Surrogate-model predictions

{"formula": "PtAl(100)/TaGe2(10-10) interface", "xc": "surrogate r2SCAN+rVV10", "work of separation [J/m²]": 2.51}
{"formula": "Ir(001) on B-terminated MoB2(0001) (rhombohedral MoB2 type)", "xc": "surrogate r2SCAN+rVV10", "remark": "this method has passed no lab check, and failed one on pairs that react", "work of separation [J/m²]": 4.98}
{"formula": "TmMg(110)/RbLuSe2(0001) interface", "xc": "surrogate r2SCAN+rVV10", "remark": "this method failed a lab check: work of separation", "work of separation [J/m²]": 0.26}
{"formula": "Amm2 KNbO3(010) on R-3c AlF3(10-14)", "xc": "surrogate r2SCAN+rVV10", "work of separation [J/m²]": 1.43}